1. Zr<sub>2</sub>Nb<sub>3</sub>N<sub>2</sub> (space group Im-3): ML-r2SCAN E<sub>form</sub> -1.02 eV/atom
2. Y<sub>3</sub>La<sub>2</sub>Ga<sub>3</sub> (space group P6<sub>3</sub>/mcm): ML-r2SCAN E<sub>form</sub> -0.52 eV/atom